Surrogate-model predictions

Task: estimate the ML-estimated HSE06 result for the nearest-neighbour pair of F at an interstitial site and one B atom in place of a host In atom in bixbyite In2O3.
Answer: fixed-charge binding energy for B_In(+1) + F_i(0) → B_In–F_i(+1) 0.86 eV

Q: What does ML-HSE06 give for Al on Hf's site next to Si on O's site in HfO2 (Pca21)?
A: The energy gain upon Al_Hf(-1) + Si_O(+4) → Al_Hf–Si_O(+3) is 3.06 eV.

Task: estimate the ML-HSE06 result for Nb at a site normally held by Al immediately neighbouring P occupying one Al site in α-Al2O3.
Answer: neutral complex dissociation energy 1.13 eV

Task: estimate the surrogate HSE06 result for interstitial Na with the Sn_Mg substitutional defect as its nearest neighbour in B1 MgO.
Answer: binding energy (positive if they attract) (Sn_Mg(0) + Na_i(+1) → Sn_Mg–Na_i(+1)) 0.16 eV

Task: estimate the ML-estimated HSE06 result for Ta on the Ga site beside a Ge_Ga substitution in cubic GaAs.
Answer: binding energy for E_F pinned at the valence band's top -0.57 eV

Q: What does ML-HSE06 give for substitutional aluminum on the titanium sublattice paired with substitutional nitrogen on the oxygen sublattice in tetragonal SrTiO3?
A: The binding energy in the neutral charge state is 1.41 eV.